# ML estimates for possibly hypothetical materials (not first-principles results)

ML-r2SCAN+rVV10 run on Ni(111) deposited on TiO2-terminated cubic perovskite-type BaTiO3(001) (remark: this method failed a lab check) finished: equilibrium wetting angle θeq = 107 degrees
ML-hybrid DFT (HSE06) run on Pb3GeO5 (P2_1, no. 4), point defect N_O (remark: further charges may be stable) finished: (+/0) thermodynamic transition level below the conduction band edge = 2.89 eV
ML-DFT (r2SCAN) run on YPt3Ga2 (P63/mmc) finished: imaginary part of the dielectric constant due to interband transitions at 3 eV = 10.8
ML-r2SCAN+rVV10 run on AsNO2F2 (Fdd2, no. 43) finished: energy separation between the two highest valence bands = 0.001 eV
ML-DFT (r2SCAN) run on LiScP2O7 (P21) finished: piezoelectric voltage constant g33 maximized over crystal orientation = 37 mV m/N
ML-DFT (r2SCAN) run on H13C11SN3O2 (C222_1, no. 20) finished: electron effective mass along c = 5.0 m_e
ML-hybrid DFT (HSE06) run on K3B5O10H2 (C2, no. 5) finished: estimated direct gap Eg^dir = 6.67 eV
ML-r2SCAN shifted to the HSE06 gap run on GaZnRbF6 (Imma, no. 74) finished: η_max of an ideal 0.5 μm thick solar cell (direct transitions only) = 0.0 %
ML-DFT (r2SCAN) run on SnIr2V4 (Cmcm, no. 63) finished: imaginary part of the dielectric constant due to interband transitions at 1.5 eV = 35.7
ML-DFT (r2SCAN) run on InPd2SrGe (P4/nmm, no. 129) finished: σ_abs/V for a small spherical nanoparticle in water at λ = 700–1350 nm = 4.64 μm²/μm³
ML-DFT (r2SCAN) run on SnIn4La (F-43m, no. 216) finished: imaginary part of the dielectric constant due to interband transitions at 0.75 eV = 102
ML-r2SCAN+rVV10 run on PtTl2Br2O4 (I4/mmm, no. 139) finished: mn* parallel to the (001) plane = 0.48 m_e
ML-DFT (r2SCAN) run on LiEr2TiSb2O9 (P4mm) finished: ⟨ε2^inter⟩ (800–2500 nm) = 0.7
ML-DFT (r2SCAN) run on NaClF6 (C2/m, no. 12) finished: density-of-states mass of conduction electrons = 9.0 m_e
ML-r2SCAN+rVV10 and r2SCAN run on Sr4CaTe5 (R-3m) finished: hole polaron effective mass = 0.72 m_e
ML-r2SCAN+rVV10 run on SbInS (C2/c, no. 15), at 300 K finished: median free path ℓ of the phonons that carry heat = 45 nm
ML-DFT (r2SCAN) run on Mo5LaAs3 (P2_1/m, no. 11) finished: minimum plasma energy ħω_p = 1.72 eV
ML-DFT (r2SCAN) run on Pt4Nb3Ge (R-3m, no. 166) finished: σ_abs/V for a small spherical nanoparticle in water at λ = 400–700 nm = 11.6 μm²/μm³
ML-DFT (r2SCAN) run on WY2O6 (Imm2, no. 44) finished: maximum phonon frequency = 933 cm-1
ML-DFT (r2SCAN) run on NaIrO4 (C2/c) finished: estimated volume deformation potential of the minimum direct band gap = 0.37 eV
ML-DFT (r2SCAN) run on BiNi2AlO6 (P42/mmc) finished: bandwidth of the spin-wave dispersion = 57 meV
ML-DFT (r2SCAN) run on Rh5Ta4 (I4/m, no. 87), point defect V_Rh[0], Rh-rich finished: unrelaxed defect formation energy = 2.89 eV
ML-r2SCAN+rVV10 run on C4H12AgNSe5 (Cc) finished: θD = 185 K
ML-DFT (r2SCAN) run on CuRhMgSc (F-43m, no. 216) finished: density = 6.16 g/cm³